Values estimated by a neural network for possibly hypothetical materials:

Formula & Symmetry & Case & Method & Remark & Result \\
\hline
Co2Ge3Tb3 & Cmcm & neutral germanium vacancy defect (Vac_Ge), at the Ge-rich extreme & ML-r2SCAN meta-GGA & - & ΔEf 2.94 eV \\
Al2O16Te3V2W & P21/c & - & ML-r2SCAN+rVV10 & - & conduction-band effective mass 7.1 m0 \\
Ac2AsBaTe3Y & Pmm2 & - & ML-r2SCAN+rVV10 & - & predicted energy band gap 0.00 eV \\
Rb3U2O5F2 & Cmcm & - & ML-r2SCAN+U & - & hole effective mass 15.9 m0 \\
amorphous Si0.73Y0.14Mg0.13O1.221N0.386 & - & - & an ML model of a learned potential & - & mass density 3.00 g/cm³ \\
In0.125Ga0.875As/In0.125Al0.875P interface on a (001) Ge substrate & - & - & ML-HSE06 with spin–orbit coupling & this method failed a lab check & valence-band edge of the first layer above that of the second layer 0.87 eV \\
CrCs2O4 & Pnma & - & ML-r2SCAN meta-GGA & without LO-TO splitting & highest optical phonon frequency at Γ 944 cm⁻¹ \\
TaLa8 & I4/mmm & (301) surface & ML-r2SCAN meta-GGA & - & work function 3.12 eV \\
amorphous Sb22Hf12S52Te14 & - & - & ML-r2SCAN+rVV10 & a learned potential made the glass & Young's modulus of elasticity 26.0 GPa \\
amorphous Si70Ba23P7 oxide & - & - & ML-r2SCAN+rVV10 & a learned potential made the glass & Young's modulus of elasticity 52.5 GPa \\
InMg3N3 & Pca21 & - & ML-r2SCAN meta-GGA & - & ΔEf -0.61 eV atom⁻¹ \\
Ba8CdAs4Se3 & Cmmm & - & ML-HSE06 hybrid DFT & - & electronic dielectric constant 6.64 \\
AlN4Ta3 & Pm-3m & - & ML-r2SCAN meta-GGA & - & plasma frequency ωp 8.95 eV \\
V10Co3Mo8Ir2Pt & P4/mmm & - & ML-r2SCAN meta-GGA & - & B0 244 GPa \\
AlS8Tm4Y6 & P4/mmm & - & ML-r2SCAN meta-GGA & - & ΔEf -2.01 eV atom⁻¹ \\
Sc2MgAg & P4/mmm & - & ML-r2SCAN meta-GGA & - & shear modulus of elasticity 31.3 GPa \\